Q: What does ML-r²SCAN+rVV10 give for a cubic Ni3Si(110)/monoclinic YTaO4(010) stack (remark: this method failed a lab check)?
A: The separation work is 1.5 J/m².

Task: estimate the ML-r²SCAN+rVV10 result for a hexagonal Ru(10-10)/orthorhombic Zn2PN3(100) stack (remark: this method failed a lab check).
Answer: separation work 2.3 J/m²

Task: estimate the ML-r²SCAN+rVV10 result for Fddd Ag2SO4(001) on P-3m1 La2O2S(0001) (remark: this method failed a lab check).
Answer: separation work 0.9 J/m²

Q: What does ML-r²SCAN+rVV10 give for a cubic AlSb(110)/cubic CdTe(100) stack (remark: this method failed a lab check)?
A: The separation work is 0.7 J/m².

Task: estimate the ML-r²SCAN+rVV10 result for Cmcm TaB(111) on C2/c SrAl4O7(110) (remark: this method failed a lab check).
Answer: separation work 2.0 J/m²

Q: What does ML-r²SCAN+rVV10 give for an orthorhombic BaPd(010)/orthorhombic ScAlN2(110) [wurtzite (10-10)] stack (remark: this method failed a lab check)?
A: The separation work is 1.1 J/m².

Q: What does ML-r²SCAN+rVV10 give for a tetragonal Cu2ZnSiTe4(110)/hexagonal CrSb(10-10) stack (remark: this method failed a lab check)?
A: The separation work is 1.1 J/m².

Q: What does ML-r²SCAN+rVV10 give for a trigonal CdAs2O6(10-10)/tetragonal FeNi(101) stack (remark: this method failed a lab check)?
A: The separation work is 2.7 J/m².

Task: estimate the ML-r²SCAN+rVV10 result for a tetragonal Mo3B2(100)/monoclinic YTaO4(11-1) stack (remark: this method failed a lab check).
Answer: separation work 1.9 J/m²

Q: What does ML-r²SCAN+rVV10 give for R-3m Y2C(0001) on Fm-3m CaO(100) (remark: this method failed a lab check)?
A: The separation work is 0.7 J/m².

Q: What does ML-r²SCAN+rVV10 give for a cubic NdTe(100)/orthorhombic PdS2(001) stack (remark: this method failed a lab check)?
A: The separation work is 1.1 J/m².

Q: What does ML-r²SCAN+rVV10 give for a monoclinic MoTe2(001)/rhombohedral RbLaO2(10-14) stack (remark: this method failed a lab check)?
A: The separation work is 0.4 J/m².

Task: estimate the ML-r²SCAN+rVV10 result for C2/c Nb2O5(100) on P63mc CdSe(10-10) (remark: this method failed a lab check).
Answer: separation work 0.4 J/m²

Task: estimate the ML-r²SCAN+rVV10 result for R-3m RbErO2(0001) on Pm-3m BaZrO3(100) (remark: this method failed a lab check).
Answer: separation work 0.3 J/m²

Task: estimate the ML-r²SCAN+rVV10 result for a cubic SnF3(111)/hexagonal CdS(10-10) stack (remark: this method failed a lab check).
Answer: separation work 0.4 J/m²

Task: estimate the ML-r²SCAN+rVV10 result for a rhombohedral Bi2Te2S(0001)/rhombohedral SbI3(0001) stack (remark: this method failed a lab check).
Answer: separation work 0.2 J/m²

Q: What does ML-r²SCAN+rVV10 give for a tetragonal CaWO4(001)/cubic Li3NbO4(100) stack (remark: this method failed a lab check)?
A: The separation work is 1.0 J/m².

Q: What does ML-r²SCAN+rVV10 give for a rhombohedral Ba3Nb2O8(0001)/NaNdS2(10-11) [R-3m] stack, coincidence cell 3 (remark: this method failed a lab check)?
A: The separation work is 0.5 J/m².

Task: estimate the ML-r²SCAN+rVV10 result for Fd-3m Ge(111) on P-3m1 CaMg2As2(0001) (remark: this method failed a lab check).
Answer: separation work 1.1 J/m²

Q: What does ML-r²SCAN+rVV10 give for a cubic HoHg(110)/GaSe(0001) [P-6m2] stack (remark: this method failed a lab check)?
A: The separation work is 0.8 J/m².

Q: What does ML-r²SCAN+rVV10 give for a tetragonal NbP(001)/cubic V3Sn(100) stack (remark: this method failed a lab check)?
A: The separation work is 4.3 J/m².

Q: What does ML-r²SCAN+rVV10 give for a rhombohedral Ti8C5(0001)/rhombohedral Bi2Te3(0001) stack (remark: this method failed a lab check)?
A: The separation work is 2.4 J/m².

Q: What does ML-r²SCAN+rVV10 give for a hexagonal Na3As(0001)/orthorhombic Bi2Al4O9(100) stack (remark: this method failed a lab check)?
A: The separation work is 1.2 J/m².

Task: estimate the ML-r²SCAN+rVV10 result for a TaN(11-20) [P-62m]/orthorhombic GeS(100) stack (remark: this method failed a lab check).
Answer: separation work 0.5 J/m²

Task: estimate the ML-r²SCAN+rVV10 result for a cubic TiTc(100)/orthorhombic BaH2(100) stack (remark: this method failed a lab check).
Answer: separation work 2.3 J/m²

Task: estimate the ML-r²SCAN+rVV10 result for a trigonal CaSb2O6(10-12)/cubic RuS2(100) stack (remark: this method failed a lab check).
Answer: separation work 1.2 J/m²

Q: What does ML-r²SCAN+rVV10 give for Pm-3m TbMg(110) on Pm-3m BaSnO3(110) (remark: this method failed a lab check)?
A: The separation work is 3.9 J/m².

Q: What does ML-r²SCAN+rVV10 give for a cubic GaAs(111)B/orthorhombic Cu3Ge(100) stack (remark: this method failed a lab check)?
A: The separation work is 1.5 J/m².

Task: estimate the ML-r²SCAN+rVV10 result for a tetragonal Hf3Si2(111)/cubic ScNiSb(110) stack (remark: this method failed a lab check).
Answer: separation work 2.8 J/m²

Task: estimate the ML-r²SCAN+rVV10 result for P42/mnm FeF2(001) on Fm-3m Ni(111) (remark: this method failed a lab check).
Answer: separation work 1.7 J/m²

Q: What does ML-r²SCAN+rVV10 give for a cubic Pd(110)/cubic Rb2Se(110) stack, coincidence cell 2 (remark: this method failed a lab check)?
A: The separation work is 1.4 J/m².

Task: estimate the ML-r²SCAN+rVV10 result for a hexagonal PbI2(0001) [4H polytype]/tetragonal ZnIn2Se4(100) stack (remark: this method failed a lab check).
Answer: separation work 0.1 J/m²